ML-r²SCAN gives HfAuCo2Cu2Al2 (space group P-4m2) a plasma frequency of 3.66 eV.

ML-r2SCAN+U gives Ni3(PO4)2 (space group P21/c) a formation energy of -1.98 eV/atom.